# A fitted model's guesses for materials that may not exist (not first-principles results)

Task: estimate the ML-HSE06 result for Ag1 C4 N4 Ni1 [P21/c, #14].
Answer: V/N 17 Å^3/atom